# A fitted model's guesses for materials that may not exist (not simulated directly)

Crystal, Symmetry, Functional, CB spin splitting [meV]
BiLaS₃, Pnma, ML-r2SCAN + SOC, 0
MgAs₂S₄O₁₆, C2/c, ML-r2SCAN + SOC, 0
FrHo(SeO₄)₂, P3̄, ML-r2SCAN + SOC, 0
C₁₇Cl₁₆N₄, Pc, ML-r2SCAN + SOC, 0
SrTiTeO5, P21/m, ML-r2SCAN + SOC, 0
Be₅P₄, P1, ML-r2SCAN + SOC, 0
Fr2Mg6NpTl4S11, P-1, ML-r2SCAN + SOC, 0
RbAl₃SnB₂S₉, P1, ML-r2SCAN + SOC, 28